Calculated results with some random noise added

Compound, Symmetry, System, Theory, Remark, Result
α-quartz SiO2, -, extra F atom between lattice sites immediately neighbouring Mg substituting for Si, approximate HSE06, Mg_Si–F_i(-1) can rearrange into a lower defect; Mg_Si–F_i can rearrange into a lower defect; the host may rearrange around Mg_Si(0); F_i can rearrange into a lower defect, binding energy (positive if they attract) (Mg_Si(0) + F_i(-1) → Mg_Si–F_i(-1)) 1.54 eV
bixbyite In2O3, -, substitutional Zr on the In sublattice next to Zr on the In site, approximate HSE06, -, Fermi-level-dependent binding energy at the host's own trapped hole's level -0.49 eV
bixbyite Y2O3, -, aluminum substituting for yttrium next to an aluminum atom occupying an yttrium site, approximate HSE06, -, binding energy (positive if they attract) (Fermi level at the conduction band's bottom) 0.02 eV
zinc-blende CdTe, F-43m, nearest-neighbor pair of a Na atom occupying a Cd site and Ga replacing a Cd atom, approximate HSE06, -, charge-conserving binding energy for Ga_Cd(+1) + Na_Cd(-1) → Ga_Cd–Na_Cd(0) -0.01 eV
rhombohedral LaAlO3, R-3c, complex of a F_O substitution and the La vacancy, approximate HSE06, -, binding energy at E_F = the conduction band's bottom 1.39 eV
"zircon, ZrSiO4", -, vacancy on the Zr sublattice in the first coordination shell of a vacancy left by a missing O atom, approximate HSE06, the host may rearrange around v_O–v_Zr(+3); v_O–v_Zr(+3) may not be converged; the host may rearrange around v_Zr(+1); a lower state of v_Zr(+1) may be missing, charge-conserving binding energy for v_O(+2) + v_Zr(+1) → v_O–v_Zr(+3) 1.4 eV
polar orthorhombic HfO2, Pca21, Ti_Hf-Y_Hf pair, approximate HSE06, -, complex binding energy for total charge -1 -0.04 eV
diamond cubic Si, -, Au on Si's site next to interstitial H, approximate HSE06, -, energy gain upon Au_Si(0) + H_i(+1) → Au_Si–H_i(+1) 1.3 eV